Estimated by a model fitted to DFT

Within ML-predicted HSE06, a complex of substitutional Se on the O sublattice and Sr in place of one Hf atom in monoclinic HfO2 is found to have a neutral complex dissociation energy of 2.97 eV.
Cu at an interstitial site paired with one B atom in place of a host C atom at nearest-neighbour distance in 4H-SiC (P63mc) was studied in ML-estimated HSE06 (remark: shallow levels aren't counted), where its transition level above valence band (+1/0) equals 0.26 eV.
Within ML-HSE06, Mo on Ga's site next to interstitial N in monoclinic Ga2O3 is found to have an association energy for Mo_Ga(0) + N_i(-1) → Mo_Ga–N_i(-1) of 0.53 eV.
A complex of Sn on the W site and a Na_i interstitial in 2H-WS2 was studied in ML-predicted HSE06 (remark: shallow levels aren't counted), where its 0/-1 level relative to the VBM equals 0.08 eV.